Estimates for ideal, clean interfaces

compound & method & remark & W_sep [J/m²] \\
\hline
cubic palladium diarsenide (100) grown on cubic strontium fluoride (110) & ML-predicted r2SCAN+rVV10 & this method failed a lab check: work of separation & 0.38 \\
hexagonal Zr2InN(0001) grown on cubic PtAl(111) & ML-predicted r2SCAN+rVV10 & - & 4.98 \\